Approximate values: calculated results with some random noise added.

The entry for the AlxGa1−xAs (x = 0.3125)/gallium arsenide heterojunction, pseudomorphic on GaAs(110) records the approximate HSE06 + SOC conduction band offset of GaAs with respect to Al0.3125Ga0.6875As as about 0.02 eV.
The approximate DFT (r2SCAN) number for the partitioning energy (bulk Al0.5Ga0.5As minus bulk GaAs) of interfacial Cd occupying Al or Ga lattice sites in the Al0.5Ga0.5As/GaAs(001) heterostructure (1.56×10¹⁴ cm⁻²) is about -0.04 eV.
The predicted free energy of grain boundary segregation for La in the Ag matrix (T = 500 K), using approximate DFT (r2SCAN), is -1.1 eV.
The entry for P-4m2 InGaP2(112) [zincblende (110)] on P-4m2 HgCdTe2(100) [zincblende (110)] records the approximate r2SCAN+rVV10 with HSE06 band edges valence band offset of InGaP2 with respect to HgCdTe2 as -0.2 eV.
The table lists the approximate HSE06 + SOC valence band offset of AlAs0.875P0.125 with respect to GaAs0.8125Sb0.1875 for the AlAs1−xPx (x = 0.125)/GaAs1−xSbx (x = 0.1875) heterojunction, pseudomorphic on GaAs0.8125Sb0.1875(001) as -0.52 eV.
At the approximate DFT (r2SCAN) level, the 2D migration barrier in the (0 0 1) plane for interstitial Ag diffusion in boron nitride (P6_3/mmc, hexagonal, 1+ charge state) is about 0.26 eV.
Within approximate hybrid DFT (HSE06), the trap level Et − Ev (0/-) for the S-Ga pair (S_{O}–Ga_{Si}) in α-quartz silica comes to about 2.9 eV.
As for the chromium(110)/1L bismuth selenide junction (remark: the sheet didn't stay whole), the rigid work of separation with approximate r2SCAN+rVV10 comes out at about 5.06 J m-2.
The short answer is that the approximate hybrid DFT (HSE06) migration energy along [1 0 1] for interstitial Sn diffusion in zirconium dioxide (P2_1/c, monoclinic, neutral charge state) is 2.05 eV.
